Machine-learning estimates for real and hypothetical materials:

At the ML-r²SCAN level, Y7BOs2H (Cmc2_1, no. 36) shows an E_f of -0.29 eV per atom.